- a-Si₀.₆₉Ge₀.₃₁O₂: ML-r2SCAN+rVV10 (remark: a learned potential made the glass) Young's modulus 60 GPa
- amorphous Si66Co34 oxynitride with 31% N: ML-r2SCAN+rVV10 (remark: a learned potential made the glass) Young's modulus 111 GPa
- a-Nb₀.₄₅Ga₀.₃₉Si₀.₁₆O₂.₀₃: ML-r2SCAN+rVV10 (remark: a learned potential made the glass) Young's modulus 71 GPa
- B₂₅Co₁₅Fe₆₀ metallic glass: ML-r2SCAN meta-GGA (remark: a learned potential made the glass; the modulus is about 15% above a fully relaxed glass's) Young's modulus 191 GPa
- a-BaSiOxNy (Ba:Si = 56:44, O:N = 85:15): ML-r2SCAN+rVV10 (remark: a learned potential made the glass) Young's modulus 55 GPa
- a-B₀.₅₇Si₀.₂₄C₀.₁₉ (density 2.229 g/cm³): ML-r2SCAN+rVV10 (remark: a learned potential made the glass) Young's modulus 193 GPa
- a-Al₀.₄₁B₀.₃₃Si₀.₂₆O₁.₆₃: ML-r2SCAN+rVV10 (remark: a learned potential made the glass) Young's modulus 70 GPa
- a-AlSiYOxNy (Al:Si:Y = 71:26:3, O:N = 50:50): ML-r2SCAN+rVV10 (remark: a learned potential made the glass) Young's modulus 190 GPa
- a-InBaSiOxNy (In:Ba:Si = 59:31:10, O:N = 68:32): ML-r2SCAN+rVV10 (remark: a learned potential made the glass) Young's modulus 67 GPa
- amorphous Pd64Ti26Pb10 oxide: ML-r2SCAN+rVV10 (remark: a learned potential made the glass) Young's modulus 74 GPa
- a-Ga₀.₇₂Bi₀.₂₈O₁.₅: ML-r2SCAN+rVV10 (remark: a learned potential made the glass) Young's modulus 77 GPa
- a-Ti₀.₅₈Te₀.₄₂O₂: ML-r2SCAN+rVV10 (remark: a learned potential made the glass) Young's modulus 72 GPa